Estimates from a network trained on simulations (not first-principles results).

Crystal	Symmetry	Functional	ρ(300 K) [μΩ·cm]
ScCo2Tl	Pmma	ML-PBEsol+SOC	53
Sc₃HO₂	#15	ML-r2SCAN	54
FeNi₆Si	#123	ML-PBEsol	10
Ba₃Ni₂Ga	#227	ML-r2SCAN	105